Estimates, from a fitted model

ML-estimated enthalpy of formation ΔH_f [eV/at.]
FeH2NO5, -0.88
LiZnF3, -2.86
Br2CdI4Sr2, -1.70
KNb5.62Sc0.05, 0.13
LaCo2 (No. 139), -0.10
CsDyI4 (I41/a), -1.66
NbH5, 0.05
Tm0.2Ti0.8H1.5, -0.52